These calculated values have been blurred a little, so none is exact.

The approximate r2SCAN+rVV10 with HSE06 band edges value of the VBO (ZnS − Lu₂Sn₂O₇) for the cubic ZnS(110)/cubic Lu₂Sn₂O₇(110) heterojunction is 1.05 eV.
For CdZnTe₂(001) covered by VNi₂ (remark: this method failed its lab check), the n-type barrier height at the approximate r2SCAN with HSE06 band edges level of theory is 0.8 eV.
In the approximate HSE06 description of a silver–vacancy defect pair (Ag_{Zn}–Vac_{Zn}) in zinc-blende ZnS (F4̄3m) (remark: Ag_Zn–v_Zn(+1) can rearrange into a lower defect; the host may rearrange around Ag_Zn–v_Zn(+1); Ag_Zn–v_Zn can rearrange into a lower defect; the host may rearrange around v_Zn(+1)), the binding energy (positive = bound) for EF at the VBM is 0.33 eV.
Going by approximate HSE06, the binding energy (positive = bound) for neutral pair from neutral constituents for a nitrogen–tin defect pair (N_{O}–Sn_{In}) in c-In₂O₃ should be about 1.9 eV.
The value we adopt for the approximate r2SCAN E(solute at interface) − E(solute in bulk AlAs) of boron substituted for aluminum or gallium at the interface between AlAs and the GaAs(001) substrate (0.78×10¹⁴ per cm²) is about -0.10 eV.
The approximate HSE06 binding energy (positive = bound) for neutral pair from neutral constituents for Ag on Zn's site next to a vacancy of S in zinc-blende ZnS (F-43m) is about 1.7 eV.
The entry for vacancy-mediated indium diffusion on the magnesium sublattice in rock-salt MgO (-1 charge state) records the approximate r2SCAN highest TS energy among impurity hops as 2.57 eV.
If approximate r2SCAN+rVV10 with HSE06 band edges is used for the tetragonal MoSi₂(001)/rhombohedral B₆P(101̄1) contact (remark: this method failed a lab check: a barrier's change between two metals on one substrate), the resulting n-type barrier height is 1.79 eV.
The approximate r2SCAN (VASP, relaxed) data give the change in electron barrier height (ΔΦB,n) for substitutional In on Si site 2 (2 Ti and 2 Si neighbors) in layer 1 of the a-Ti₀.₅₀Si₀.₅₀/Si interface (sample 10) as 0.22 eV.
Approximate HSE06 predicts the energy with respect to the main interfacial site when replacing Si in the silicon interior for Be_Ge or Be_Si at the Si₀.₅Ge₀.₅/Si(111) interface (1.95×10¹⁴ per cm²) (remark: the alloy is an ordered stand-in) to be 0.61 eV.
The approximate HSE06 ε(2-/0) − Ev for a zinc divacancy (Vac_{Zn}–Vac_{Zn}) in ZnTe (F4̄3m) (remark: the host may rearrange around v_Zn–v_Zn(0); v_Zn–v_Zn can rearrange into a lower defect) is 0.4 eV.
Checked the approximate r2SCAN+rVV10 with HSE06 band edges CBO (SrIn₂P₂ − KLaTe₂) for the hexagonal SrIn₂P₂(0001)/rhombohedral KLaTe₂(0001) heterojunction and got about -1.43 eV.
Next is substitutional boron on silicon site 1 of atomic plane 1, surrounded by 1 Ti, 1 Ge and 3 Si, in wide sample 9 of an amorphous Ti₀.₅₀(Si,Ge)0.50 contact to Si₀.₅Ge₀.₅, where approximate HSE06+SOC puts the segregation energy E_seg from the bulk at about -0.8 eV.
The predicted segregation energy relative to bulk germanium for N substituting for Ge or Si at the Ge/Si(110) heterointerface (1.59×10¹⁴ per cm²) (remark: another sort of site lies lower), using approximate r2SCAN, is -0.50 eV.
For the partition energy E_part (in Al₀.₂₅Ga₀.₇₅As − in GaAs) for iron substituted for aluminum or gallium at the interface between Al₀.₂₅Ga₀.₇₅As and the GaAs(001) substrate (1.56×10¹⁴ per cm²), the approximate r2SCAN value is 0.1 eV.
With the approximate HSE06+SOC functional, the CBO (In₀.₉₃₇₅Al₀.₀₆₂₅P − GaAs) for GaAs/In0.9375Al0.0625P on Al0.4375Ga0.5625As(001) works out to about -0.03 eV.
